Q: What does ML-r²SCAN + spin-orbit coupling give for Fr<sub>3</sub>Tm(AsO<sub>4</sub>)<sub>2</sub> (P-3m1)?
A: The valence spin splitting is 0.00 meV.

Q: What does ML-r²SCAN + spin-orbit coupling give for ZrOsGe (zirconium osmium germanide) (F-43m)?
A: The valence spin splitting is 1.41 meV.

Q: What does ML-r²SCAN + spin-orbit coupling give for O₅PaTa (P222₁, orthorhombic)?
A: The valence spin splitting is 2.14 meV.

Task: estimate the ML-r²SCAN + spin-orbit coupling result for C<sub>12</sub>H<sub>18</sub>N<sub>8</sub>S<sub>2</sub> (P-1).
Answer: valence spin splitting 0.00 meV

Task: estimate the ML-r²SCAN + spin-orbit coupling result for AsP<sub>3</sub>O<sub>9</sub> (Cc).
Answer: valence spin splitting 0.07 meV

Task: estimate the ML-r²SCAN + spin-orbit coupling result for Ag<sub>2</sub>CdGeSe<sub>4</sub> (I-42m).
Answer: valence spin splitting 0.65 meV

Task: estimate the ML-r²SCAN + spin-orbit coupling result for NaCuPSe3 (P21/c).
Answer: valence spin splitting 0.00 meV

Task: estimate the ML-r²SCAN + spin-orbit coupling result for C9H10ClNO3Te (P-1).
Answer: valence spin splitting 0.00 meV

Task: estimate the ML-r²SCAN + spin-orbit coupling result for N2H3CuO2 (Pc).
Answer: valence spin splitting 0.67 meV

Task: estimate the ML-r²SCAN + spin-orbit coupling result for C<sub>8</sub>H<sub>16</sub>Cl<sub>2</sub>Te<sub>2</sub>Se (C2/c).
Answer: valence spin splitting 0.00 meV

Q: What does ML-r²SCAN + spin-orbit coupling give for Rb<sub>2</sub>PdF<sub>4</sub> (rubidium palladium fluoride) (P4/mmm)?
A: The valence spin splitting is 0.00 meV.

Task: estimate the ML-r²SCAN + spin-orbit coupling result for Ba<sub>2</sub>Hf<sub>5</sub>N<sub>8</sub> (barium hafnium nitride) (Pmn2<sub>1</sub>).
Answer: valence spin splitting 0.39 meV

Q: What does ML-r²SCAN + spin-orbit coupling give for CsKBr<sub>3</sub> (cesium potassium bromide) (P-1)?
A: The valence spin splitting is 0.00 meV.

Task: estimate the ML-r²SCAN + spin-orbit coupling result for Na<sub>3</sub>ZrF<sub>7</sub> (sodium zirconium fluoride) (Cm).
Answer: valence spin splitting 0.49 meV

Task: estimate the ML-r²SCAN + spin-orbit coupling result for RbSeH (Ia-3).
Answer: valence spin splitting 0.00 meV

Task: estimate the ML-r²SCAN + spin-orbit coupling result for molybdenum dinitride (Fd-3m).
Answer: valence spin splitting 0.00 meV